Estimates from a network trained on simulations for possibly hypothetical materials

[ML-r²SCAN] Pt host with Mn solute at T = 550 K: free energy of solute segregation to grain boundaries = 0.09 eV